- a-SiO₂/a-HfO₂ interface with Th–Tc oxide interlayer (cation ratio 75:25): ML-r2SCAN meta-GGA (remark: a learned potential made the glass; this method failed a lab check; the HfO2 is largely crystalline) threshold shift -0.348 V
- amorphous silicon magnesium oxynitride (Mg/(Si+Mg) = 0.27, N/(N+O) = 0.11): ML-r2SCAN meta-GGA (remark: a learned potential made the glass) formation energy -2.68 eV/atom
- tetragonal AgLaOS(102) with a monoclinic NdSe₂(100) overlayer: ML-r²SCAN+rVV10 with HSE06 band edges (remark: 4f levels left out) valence offset (film less substrate) 0.69 eV
- P63/mcm Zr5Al3C(0001) on P-3m1 Ge2Sb2Te5(0001): ML-r²SCAN+rVV10 (remark: this method failed a lab check) work of separation 2.11 J/m²